Surrogate-model predictions

We ran ML-estimated r2SCAN+rVV10 on a film of Ta2C(01-11) (P-3m1) on C(110) (Fd-3m) (remark: this method failed a lab check: work of separation) and found that its work of interfacial separation is 4.18 J/m2.
We ran ML-estimated r2SCAN+rVV10 on Ba(110) on HfO2(100) (polar orthorhombic hafnia type) (remark: this method failed a lab check: a work of adhesion's change between two substrates) and found that its work of separation (WoS) is 1.3 J/m2.
We ran ML-estimated r2SCAN+rVV10 on a film of ThGe(100) (Fm-3m) on VN(100) (Fm-3m) and found that its work of interfacial separation is 1.69 J/m2.
When Ba(110) on zircon-structured HfSiO4(101) is calculated with ML-estimated r2SCAN+rVV10 (remark: this method failed a lab check: a work of adhesion's change between two substrates), the work of separation (WoS) is 1.39 J/m2.